SrIr₂Si₉ [C2/c, #15], (511̄) facet, from the bulk band edges; ML-r2SCAN; ionization potential (IP): 4.46 eV
Na₂AlO(BO₃) [P2₁/c, #14], (001) facet, from the bulk band edges; ML-HSE06; ionization potential (IP): 6.75 eV
LiPF6 [R-3], (10-11) surface, from the bulk band edges; ML-r2SCAN; ionization potential (IP): 10.36 eV
Na₂SbAsSeS₃ [P1, #1], (101̄) facet, from the bulk band edges; ML-r2SCAN+rVV10; ionization potential (IP): 5.02 eV
PbFe₄V₂O₁₂ [R3m, #160], (0001) facet, from the bulk band edges; ML-HSE06; ionization potential (IP): 6.79 eV
Ca₃C₃Cl₂ [Cmcm, #63], (130) facet, from the bulk band edges; ML-r2SCAN; ionization potential (IP): 3.46 eV
Zn₃OSe₂ [Imm2, #44], (031) facet, from the bulk band edges; ML-r2SCAN+rVV10; ionization potential (IP): 5.93 eV
La₂ScFeMo₂O₁₂ [P3̄1c, #163], (0001) facet, from the bulk band edges; ML-r2SCAN; ionization potential (IP): 5.66 eV
Mg2ZnTe2S [Cmc21], (110) surface, from the bulk band edges; ML-HSE06; ionization potential (IP): 6.32 eV
Na2Se [Fm-3m], (100) surface, from the bulk band edges; ML-HSE06; ionization potential (IP): 4.59 eV
BaCuF₄ [I4/mcm, #140], (001) facet, from the bulk band edges; ML-HSE06; ionization potential (IP): 8.86 eV
dashkovaite (magnesium formate dihydrate), (100) facet, from the bulk band edges; ML-r2SCAN; ionization potential (IP): 7.08 eV